Estimated by a model fitted to DFT

* CoSi2 (110) [Fm-3m]/Ge2ON2 (100) [Cmc21] interface: estimated r²SCAN+rVV10 (remark: this method failed a lab check: work of separation) work of separation 3.01 J/m²
* V3B4 (110) [Immm]/PbTe (100) [Fm-3m] interface: estimated r²SCAN+rVV10 (remark: this method failed a lab check: work of separation) work of separation 1.44 J/m²
* I4/mcm Hf2Ge(112) on Pm-3m TbZn(100): estimated r²SCAN+rVV10 work of separation 3.08 J/m²
* ScSb (100) [Fm-3m]/TaRu (101) [P4/mmm] interface: estimated r²SCAN+rVV10 work of separation 2.43 J/m²
* Y3TaO7 (100) [C2221]/AlP (110) [F-43m] interface: estimated r²SCAN+rVV10 work of separation 1.32 J/m²
* Ti2C (110) [Fd-3m]/MgRh2O4 (110) [Fd-3m] interface: estimated r²SCAN+rVV10 (remark: this method failed a lab check: work of separation) work of separation 6.56 J/m²
* I222 Ag2BaSnS4(001) on R-3c MgCO3(10-14): estimated r²SCAN+rVV10 work of separation 0.3 J/m²
* Zn(0001) on MgTiO3(10−14) (ilmenite structure): estimated r²SCAN+rVV10 (remark: this method failed a lab check: a work of adhesion's change between two substrates) work of separation 0.56 J/m²